Values estimated by a neural network for real and hypothetical materials (not calculations)

ML-r2SCAN+rVV10 with HSE06 band edges predicts that a tin vacancy defect in SnHg<sub>3</sub>SiS<sub>7</sub> (P6<sub>3</sub>) (in the growth that favours it most) (remark: further charges may be stable) has a formation energy with the Fermi level at midgap of 1.85 eV.
ML-r2SCAN with HSE06 band edges predicts that F on O's site in Pb5Zr4TiO15 (Cm) (in the growth that favours it most) (remark: further charges may be stable) has a formation energy with the Fermi level at midgap of -0.12 eV.
ML-r2SCAN with HSE06 band edges predicts that a silver vacancy defect in CdAg<sub>2</sub>Ge<sub>3</sub>Ir<sub>2</sub>Se<sub>6</sub> (I-42m) (in the growth that favours it most) (remark: further charges may be stable) has a formation energy with the Fermi level at midgap of 0.11 eV.
ML-r2SCAN with HSE06 band edges predicts that a cadmium vacancy defect in CdAg<sub>4</sub>Ge<sub>2</sub>S<sub>7</sub> (Cc) (in the growth that favours it most) (remark: further charges may be stable) has a formation energy with the Fermi level at midgap of 0.71 eV.
an ML model of the study of a defect (r2SCAN, against HSE06's band edges) predicts that Sc on Zr's site in ZrO2 (P21/c) (remark: further charges may be stable) has a formation energy of the defect with the Fermi level at mid-gap, under growth conditions that favour it of -0.06 eV.
ML-r2SCAN+rVV10 with HSE06 band edges gives an iron antisite on the indium site in InFeCu<sub>2</sub>S<sub>4</sub> (I-42m) (in the growth that favours it most) (remark: further charges may be stable) a formation energy with the Fermi level at midgap of 0.15 eV.
ML-r2SCAN+rVV10 with HSE06 band edges predicts that a chromium-for-magnesium substitution in MgCa<sub>3</sub>Te<sub>4</sub> (Pm-3m) (in the growth that favours it most) (remark: further charges may be stable) has a formation energy with the Fermi level at midgap of 0.28 eV.
an ML model of the study of a defect (r2SCAN, against HSE06's band edges) predicts that a native oxygen interstitial in C<sub>8</sub>H<sub>12</sub>N<sub>6</sub>O<sub>3</sub> (P-1) (remark: further charges may be stable) has a formation energy of the defect with the Fermi level at mid-gap, under growth conditions that favour it of 1.83 eV.
ML-r2SCAN+rVV10 with HSE06 band edges predicts that S on Se's site in Ge3Sb4Se9S3 (R3c) (in the growth that favours it most) (remark: further charges may be stable) has a formation energy with the Fermi level at midgap of -0.03 eV.
ML-r2SCAN with HSE06 band edges gives a bromine-for-selenium substitution in ordered ZnTe<sub>0.75</sub>Se<sub>0.25</sub> (I-42m) (in the growth that favours it most) (remark: further charges may be stable) a formation energy with the Fermi level at midgap of 0.53 eV.
ML-r2SCAN with HSE06 band edges gives an arsenic vacancy defect in ordered Ga<sub>0.75</sub>Al<sub>0.25</sub>As (P-43m) (in the growth that favours it most) (remark: further charges may be stable) a formation energy with the Fermi level at midgap of 3.05 eV.
an ML model of the study of a defect (r2SCAN+rVV10, against HSE06's band edges) gives an erbium-for-gallium substitution in ordered In<sub>0.5</sub>Ga<sub>0.5</sub>Sb (P-4m2) (remark: further charges may be stable) a formation energy of the defect with the Fermi level at mid-gap, under growth conditions that favour it of 1.74 eV.
ML-r2SCAN+rVV10 with HSE06 band edges gives a calcium interstitial in NbS<sub>4</sub> (C2/c) (in the growth that favours it most) (remark: further charges may be stable) a formation energy with the Fermi level at midgap of 2.59 eV.
ML-r2SCAN with HSE06 band edges gives a carbon interstitial in AlInO<sub>3</sub> (P6<sub>3</sub>/mmc) (in the growth that favours it most) (remark: further charges may be stable) a formation energy with the Fermi level at midgap of 4.43 eV.
ML-r2SCAN with HSE06 band edges gives interstitial As in CoAsS3 (Pnma) (in the growth that favours it most) (remark: further charges may be stable) a formation energy with the Fermi level at midgap of 2.17 eV.
an ML model of the study of a defect (r2SCAN, against HSE06's band edges) gives a nitrogen interstitial in PdSe (P4<sub>2</sub>/mbc) (remark: further charges may be stable) a formation energy of the defect with the Fermi level at mid-gap, under growth conditions that favour it of 4.00 eV.
an ML model of the study of a defect (r2SCAN, against HSE06's band edges) gives a sodium interstitial in Al<sub>3</sub>Ca<sub>3</sub>SbSi<sub>2</sub>O<sub>14</sub> (P321) (remark: further charges may be stable) a formation energy of the defect with the Fermi level at mid-gap, under growth conditions that favour it of 1.46 eV.
ML-r2SCAN+rVV10 with HSE06 band edges predicts that an aluminum-for-magnesium substitution in Mg<sub>3</sub>Sb<sub>2</sub> (P2/m) (in the growth that favours it most) (remark: further charges may be stable) has a formation energy with the Fermi level at midgap of 0.41 eV.
ML-r2SCAN+rVV10 with HSE06 band edges gives Li on Cd's site in MgCdS2 (Pbcm) (in the growth that favours it most) (remark: further charges may be stable) a formation energy with the Fermi level at midgap of 0.29 eV.
ML-r2SCAN with HSE06 band edges predicts that an indium antisite on the phosphorus site in In<sub>3</sub>PS<sub>4</sub> (I-43m) (in the growth that favours it most) (remark: further charges may be stable) has a formation energy with the Fermi level at midgap of 1.01 eV.
ML-r2SCAN+rVV10 with HSE06 band edges predicts that an aluminum-for-magnesium substitution in HgMg<sub>2</sub>Se<sub>3</sub> (Cc) (in the growth that favours it most) (remark: further charges may be stable) has a formation energy with the Fermi level at midgap of -0.27 eV.
an ML model of the study of a defect (r2SCAN+rVV10, against HSE06's band edges) predicts that a rhodium interstitial in PbS (Fm-3m) (remark: further charges may be stable) has a formation energy of the defect with the Fermi level at mid-gap, under growth conditions that favour it of 1.92 eV.
ML-r2SCAN with HSE06 band edges gives N vacancy in Ca2NbO3N (Cmc21) (in the growth that favours it most) (remark: further charges may be stable) a formation energy with the Fermi level at midgap of 0.59 eV.
ML-r2SCAN+rVV10 with HSE06 band edges gives an aluminum antisite on the scandium site in AlScSb<sub>2</sub> (R3m) (in the growth that favours it most) (remark: further charges may be stable) a formation energy with the Fermi level at midgap of 0.28 eV.
ML-r2SCAN with HSE06 band edges predicts that a tin vacancy defect in Sn<sub>2</sub>Ca<sub>3</sub>As<sub>4</sub> (P2<sub>1</sub>/c) (in the growth that favours it most) (remark: further charges may be stable) has a formation energy with the Fermi level at midgap of 1.63 eV.
ML-r2SCAN with HSE06 band edges predicts that a rhodium-for-molybdenum substitution in Mo<sub>2</sub>O<sub>11</sub>As<sub>2</sub> (Pnma) (in the growth that favours it most) (remark: further charges may be stable) has a formation energy with the Fermi level at midgap of 4.00 eV.
ML-r2SCAN with HSE06 band edges gives a bromine-for-oxygen substitution in Al<sub>2</sub>NiO<sub>4</sub> (Pnma) (in the growth that favours it most) (remark: further charges may be stable) a formation energy with the Fermi level at midgap of 4.74 eV.
ML-r2SCAN with HSE06 band edges gives a zinc-for-lithium substitution in SnLi<sub>2</sub>GeSe<sub>4</sub> (Cm) (in the growth that favours it most) (remark: further charges may be stable) a formation energy with the Fermi level at midgap of 0.42 eV.
an ML model of the study of a defect (r2SCAN, against HSE06's band edges) predicts that a hydrogen interstitial in AgMgSmSb<sub>2</sub> (P-4m2) (remark: further charges may be stable) has a formation energy of the defect with the Fermi level at mid-gap, under growth conditions that favour it of 1.47 eV.
an ML model of the study of a defect (r2SCAN, against HSE06's band edges) gives a hydrogen interstitial in CuAg<sub>2</sub>PO<sub>4</sub> (P1) (remark: further charges may be stable) a formation energy of the defect with the Fermi level at mid-gap, under growth conditions that favour it of 1.05 eV.
an ML model of the study of a defect (r2SCAN, against HSE06's band edges) predicts that interstitial Na in AgInSe2 (I-42d) (remark: further charges may be stable) has a formation energy of the defect with the Fermi level at mid-gap, under growth conditions that favour it of 0.62 eV.
ML-r2SCAN with HSE06 band edges predicts that Ga on Ti's site in Tm2Ti2O7 (Fd-3m) (in the growth that favours it most) (remark: further charges may be stable) has a formation energy with the Fermi level at midgap of 0.08 eV.